Surrogate-model predictions

surrogate HSE06 run on monoclinic HfO2 (space group P21/c), N on O's site next to Sn on Hf's site (remark: shallow levels aren't counted) finished: (−/3−) charge transition level above the VBM = 4.99 eV